In place of calculations or measurements, all entries below give a machine-learned model's estimate of what the named method would yield. Some random noise has been added.

We report the ML-estimated r2SCAN bulk-to-interface transfer energy (dopant energy at the best interface site minus that in the semiconductor) for RhGe (MnP type) on Ge(001) with one Mn atom in an interstitial position at the interface (remark: an idealized interface) as -2.68 eV.
The ML-estimated r2SCAN functional places the minimum segregation energy (interface minus semiconductor interior, at the most favourable site) for interstitial B at the junction of WGe2 and Si(111) (remark: an idealized interface) at about -4.0 eV.
At the ML-estimated r2SCAN level, the bulk-to-interface transfer energy (dopant energy at the best interface site minus that in the semiconductor) for an extra B atom between lattice sites at the plane of contact between La2Ni3 and Si(001) (remark: an idealized interface) is about -3.65 eV.
The ML-estimated r2SCAN dopant segregation energy (best interface site relative to the semiconductor interior, negative if the interface is preferred) for substitutional Al on the Ge site at the interface between IrO2 (rutile type) and Ge(001) (remark: an idealized interface) is -3.1 eV.
The ML-estimated r2SCAN value of the segregation energy (best interface site versus semiconductor bulk, negative values favour pile-up) for Ga occupying one Si site at the interface that Si(110) forms with Hf5Ge3 (remark: an idealized interface) is about -1.0 eV.
Entry for Al at a site normally held by Si at the boundary between Si(001) and a film of Sc2Pt (remark: an idealized interface): ML-estimated r2SCAN segregation energy (final minus initial energy as the dopant leaves the semiconductor interior for the best interface site) = -1.31 eV.
In the ML-estimated r2SCAN description of one Mn atom in an interstitial position at the interface that Si(001) forms with amorphous Ho2Si2O7 (remark: an idealized interface; a learned potential made the glass), the segregation energy (negative when the best interface site is more stable than a site inside the semiconductor) is -0.1 eV.
Within the ML-estimated r2SCAN approximation, the segregation energy per atom (most stable interface position minus a position inside the semiconductor) for the Au interstitial where amorphous Ta0.8B0.2O2.3 meets Si3Ge(001) (remark: an idealized interface; a learned potential made the glass) takes the value about -2.0 eV.
Turning to the VH2/Si(001) interface with an interstitial S atom (remark: an idealized interface), the ML-estimated r2SCAN minimum segregation energy (interface minus semiconductor interior, at the most favourable site) amounts to about -2.8 eV.
Next is Bi on the Si sublattice located at the SiGe(001)/HfSi2 (C49) boundary (remark: an idealized interface), where ML-estimated r2SCAN puts the interfacial segregation energy (energy at the preferred interface site, taking the semiconductor interior as zero) at about -1.47 eV.
Q: What is the ML-estimated r2SCAN bulk-to-interface segregation energy for an interface between LaSi and SiGe(001) containing a single B interstitial (remark: an idealized interface)? A: -4.01 eV.
The ML-estimated r2SCAN prediction for the interface segregation energy (lowest-energy interface site minus semiconductor bulk site) of As substituting for Si at the plane of contact between Sc and Si(001) (remark: an idealized interface) is about -1.04 eV.
